At the ML-r2SCAN level, the orthorhombic MgScZrN$_3$ (1 3 0) surface (Cmcm, no. 63) (from the bulk band edges) shows an ionization potential (IP) of 3.82 eV. At the ML-HSE06 with spin-orbit coupling where it matters, over all directions level, orthorhombic Mg$_3$Sn$_2$S$_7$ (Cmc2$_1$, no. 36) shows an effective mass of electrons of 0.37 m₀. According to ML-r²SCAN+rVV10, amorphous Si72Ti18Na10 oxide (remark: a learned potential made the glass) has a modulus of elasticity of 61 GPa. According to ML-HSE06, monoclinic HoH$_7$C$_8$N$_2$O$_{10}$ (P2$_1$/c, no. 14) (remark: 4f levels left out) has a predicted VBM–CBM gap of 4.10 eV. At the ML-r²SCAN with HSE06's shift level, glassy Si$_{34.2}$B$_{1.1}$O$_{54.4}$N$_{10.4}$ (remark: a learned potential made the glass; this method failed a lab check) shows a predicted Tauc optical gap of 6.04 eV. At the ML-r2SCAN level, the Pt–In antisite pair in orthorhombic BaPtIn$_2$ (Cmcm, no. 63) (charge: 0) shows a swap energy ΔE$_{swap}$ for two nearby atoms of 1.55 eV. At the ML-r2SCAN level, the Pd–Ge antisite pair in tetragonal Ca$_6$V$_2$Ge$_9$Pd$_3$ (I4mm, no. 107) (charge: 0) shows a swap energy ΔE$_{swap}$ for two nearby atoms of 0.46 eV. According to ML-HSE06 + spin-orbit coupling, the junction between Ga$_{0.6875}$Al$_{0.3125}$As and Ge$_{0.96875}$Si$_{0.03125}$, pseudomorphic on GaAs$_{0.75}$P$_{0.25}$(110) (remark: this method failed a lab check) has a conduction band lineup (Si$_{0.03125}$Ge$_{0.96875}$ measured from Al$_{0.3125}$Ga$_{0.6875}$As) of -0.27 eV. At the ML-HSE06 level, triclinic CaV$_4$O$_{10}$ (P1, no. 1) shows a predicted VBM–CBM gap of 2.09 eV. According to ML-r²SCAN+rVV10, CsPd2Se3 (R-3m) has an effective mass of a hole (m*$_h$) of 1.99 m₀. According to ML-HSE06, CaGe3S4 (P-3m1) has an optical permittivity ε$_{opt}$ of 9.7. At the ML-r²SCAN+rVV10 level, Ir$_2$Si(010) on NiSi(001) (remark: this method failed a lab check) shows a work of separation (WoS) of 4.09 J m-2. At the ML-r2SCAN level, PtSc2Ag2 (P4/mbm) shows a plasma frequency of 3.78 eV. According to ML-r2SCAN, the tetragonal SmCuP$_2$ (0 0 1) surface (I4/mmm, no. 139) has an electron work function of 5.13 eV. At the ML-r²SCAN+rVV10 level, Ta$_2$Te$_3$(20$\bar{1}$) on SnO(001) (remark: this method failed a lab check) shows a work of separation (WoS) of 0.27 J m-2. At the ML-RPBE level, the monoclinic MnTi(PO$_4$)$_2$ (0 1 1) surface (P2$_1$/m, no. 11) shows a H$_2$O adsorption energy (RPBE) of -0.79 eV. At the ML-r2SCAN level, monoclinic K$_2$AlHF$_4$ (P2$_1$, no. 4) shows an effective mass of a hole (m*$_h$) of 10.0 m₀. According to ML-r2SCAN, CrPd2GaS2 (P63/mmc) has a shear modulus G of 34.0 GPa. According to ML-r2SCAN, the orthorhombic Hg$_3$MoN$_4$ (0 1 0) surface (Pmn2$_1$, no. 31) has an ionization potential (IP) of 5.29 eV. At the ML-r²SCAN+rVV10 level, glassy Nb$_{24.3}$Ti$_5$O$_{70.7}$ (remark: a learned potential made the glass) shows a density ρ of 4.17 g/cc. At the ML-r²SCAN+rVV10 level, Ni$_3$P(110) on PmPo(100) (remark: this method failed a lab check) shows a work of separation (WoS) of 1.80 J m-2. According to ML-r²SCAN+rVV10, glassy lanthanum-carbon-oxygen (5 at.% La, 91 at.% C and 4 at.% O, ρ = 2.307 g/cm³) (remark: a learned potential made the glass) has a modulus of elasticity of 246 GPa. According to ML-r2SCAN, tetragonal Sr$_2$Ge$_4$InSi$_3$ (P$\bar{4}$m2, no. 115) has a predicted VBM–CBM gap of 0.00 eV. At the ML-r2SCAN level, a neutral missing germanium atom in tetragonal MnPd$_7$Ge$_2$ (I4/mmm, no. 139) (germanium chemical potential at its upper limit) shows an E$_{form}$ of 2.62 eV.